Learned estimates of DFT results for possibly hypothetical materials (not calculations).

compound & space group & case & functional & remark & result \\
\hline
In–Ga–Ge–Si glass (23 at.% In, 11 at.% Ga, 38 at.% Ge and 28 at.% Si) & - & - & ML-r²SCAN+rVV10 & a learned potential made the glass & formation energy 0.1 eV atom⁻¹ \\
Ga$_2$IrSi & Amm2, #38 & - & ML-r²SCAN, quasi-harmonic to first order & - & mean linear thermal expansion coefficient at 300 K from r2SCAN 11 ppm/K \\
SrZr0.25Ti0.75O3/PbTiO3 on K0.5Ag0.5Ta0.75Sb0.25O3(001) & - & - & an ML model of a dielectric-dependent hybrid with spin–orbit coupling & this method failed a lab check & valence band step from the second layer to the first layer -1.1 eV \\
Ag$_7$Be$_4$PSe$_{16}$Sn$_3$ & I$\bar{4}$, #82 & - & ML-DD-r²SCANH with spin-orbit coupling & - & predicted E$_{gap}$ 1.5 eV \\
amorphous Hf58Mo26Ta16 oxide & - & - & ML-r²SCAN+rVV10 & a learned potential made the glass & formation energy -3.2 eV atom⁻¹ \\
Tc deposited on amorphous ZrO$_2$ & - & - & ML-r2SCAN & a learned potential made the glass; this method failed a lab check & Φ$_m$,eff 4.2 eV \\
Ga$_2$Li$_3$Mn$_2$Te$_7$ & C2, #5 & - & ML-r2SCAN & - & ΔH$_f$ -0.7 eV atom⁻¹ \\
O$_6$Sr$_2$TeZn(331) surface & Fm$\bar{3}$m, #225 & - & an ML model of the study of adsorption in HSE06+D4 (starting from r²SCAN's structures) & - & HSE06-D4 adsorption energy of OH 1.0 eV \\
NiO$_8$W$_2$Zn & P2/c, #13 & point defect v$_\text{O}^{0}$, O-rich conditions & ML-r²SCAN+U & - & ΔE$_f$ 5.1 eV \\
AgBiP$_2$S$_6$ in bilayer form & - & - & ML-r²SCAN+rVV10 & this method failed a lab check & work of adhesion 0.27 J m⁻² \\
amorphous Si55Co25Zr20 oxide & - & - & ML-r²SCAN+rVV10 & a learned potential made the glass & material density 3.4 g/cm^3 \\
Lu$_9$O$_{31}$V$_7$ & R$\bar{3}$c, #167 & - & ML-HSE06 with spin-orbit coupling where it matters, averaged at 300 K, over all directions & - & ⟨m$_h$*⟩ (HSE06) 6 m_0 \\
Ag(001) on a NaTaO$_3$(001) (orthorhombic perovskite type) substrate & - & - & ML-r²SCAN+rVV10 with HSE06 band edges & - & n-type Schottky barrier height 0.2 eV \\
La$_{0.74}$Si$_{0.18}$Sc$_{0.08}$O$_x$ glass & - & - & ML-r2SCAN & a learned potential made the glass & formation energy -3.5 eV atom⁻¹ \\
K9Na3Re3Tc2H43 & C2 & - & ML-r2SCAN & - & electron band mass 6 m_0 \\
C$_{14}$H$_{15}$NO(010) surface & Pc, #7 & - & ML-r²SCAN+U & - & IP 5.2 eV \\
cubic SrTiO$_3$(100) contacted by cubic Au(111) & - & - & ML-r²SCAN+rVV10 with HSE06 band edges & this method failed a lab check & n-type Schottky barrier height 0.7 eV \\
Ce$_2$Ge$_2$Mo$_4$Pt$_6$Si & P$\bar{1}$, #2 & - & ML-r2SCAN & - & predicted E$_{gap}$ 0.0 eV \\
CdAl2Te3Se & P1 & - & ML-r²SCAN and r²SCAN+rVV10 & - & clamped-ion dielectric permittivity ε(∞) 6.8 \\
Pm-3m FeCo(110) on Pnma Cd2GeAs4(001), fit 3 & - & - & ML-r²SCAN+rVV10 with HSE06 band edges & this method failed a lab check & n-type Schottky barrier height 0.6 eV \\
Rh & - & dilute-limit Mg incorporation & ML-r2SCAN & - & solution energy E$_{sol}$ (elemental solute reference) -0.8 eV \\
Pb$_{0.5}$Sr$_{0.5}$HfO$_3$/PbSn$_{0.25}$Hf$_{0.75}$O$_3$ heterojunction grown on BiYO$_3$(001) & - & - & an ML model of a dielectric-dependent hybrid with spin–orbit coupling & this method failed a lab check & conduction band step from the first layer to the second layer -1.0 eV \\
C$_4$Cu$_2$Nb$_{10}$NiS$_{13}$ & Cmcm, #63 & - & ML-r²SCAN+rVV10 & - & unscreened plasma frequency 1.8 eV \\
Au$_4$La$_3$Y(001) surface & P4/mmm, #123 & - & ML-r2SCAN & - & vacuum work function 3.6 eV \\
CaO$_5$Si$_2$(120) surface & Pbam, #55 & - & ML-r2SCAN & - & surface energy 1.1 J m⁻² \\
amorphous Hf0.9Be0.1O1.9 on GaN & - & - & ML-r²SCAN with hybrid band edges & a learned potential made the glass; this method failed a lab check & conduction band step from the semiconductor to the insulator 1.9 eV \\
Ga$_{0.1875}$Al$_{0.8125}$P/Zn$_{0.875}$Mg$_{0.125}$O heterojunction grown on Al$_{0.625}$Ga$_{0.375}$N(10$\bar{1}$0) & - & - & ML-HSE06 with spin–orbit coupling & this method failed a lab check & conduction band step from the first layer to the second layer -0.2 eV \\
Zr$_{0.4}$Al$_{0.39}$Hf$_{0.21}$O$_x$ glass & - & - & ML-r²SCAN+rVV10 & a learned potential made the glass & formation energy -3.5 eV atom⁻¹ \\
KO$_7$ScSi$_2$Sr & P2$_1$/c, #14 & - & ML-r2SCAN & - & clamped-ion dielectric permittivity ε(∞) 3.0 \\
AgI$_8$Li$_7$(311) surface & Fm$\bar{3}$m, #225 & - & ML-r2SCAN & - & surface energy 0.2 J m⁻² \\
Co$_3$PdTe$_4$ & P$\bar{4}$2m, #111 & - & ML-r²SCAN+rVV10 & - & elastic shear modulus 19 GPa \\
Sc5Po2O12 & C2/m & - & ML-PBE0 & - & ΔH$_f$ -2.7 eV atom⁻¹ \\